| crystal | symmetry | case | functional | WF [eV] |
|---|---|---|---|---|
| YScAgAu(0001) slab | R-3m | - | ML-r2SCAN | 2.78 |
| La2B3C2(10-1) slab | P2/m | - | ML-r2SCAN | 2.48 |
| YPdPt4(100) slab | F-43m | - | ML-r2SCAN | 4.79 |
| SrTh2N3(110) slab | Immm | - | ML-r2SCAN+rVV10 | 2.34 |
| TaAgSi(001) slab | P4/nmm | - | ML-r2SCAN | 4.04 |
| CaSi2Sb(10-3) slab | P21 | - | ML-r2SCAN | 4.06 |
| Nb3V3Cr5Mo(21-30) slab | P3m1 | - | ML-r2SCAN | 4.04 |
| ZrCuSi2Pd2Au2(100) slab | P2/m | - | ML-r2SCAN | 4.71 |
| Zr2Co2Ni(011) slab | Immm | - | ML-r2SCAN | 3.80 |
| VPd2Zn | Pmmm | (001) surface | ML-r2SCAN | 4.34 |
| TcCoAs2(11-21) slab | P-6m2 | - | ML-r2SCAN | 4.77 |
| HfN | P63/mmc | (10-12) surface | ML-r2SCAN | 3.61 |
| PrTbCu(112) slab | P4/nmm | - | ML-r2SCAN | 2.97 |
| La2MgCoZn | P4/mmm | (001) surface | ML-r2SCAN | 3.09 |
| SrGe3(10-10) slab | P63/mmc | - | ML-r2SCAN | 2.67 |
| GaRhRu2 | P4/mmm | (101) surface | ML-r2SCAN | 4.68 |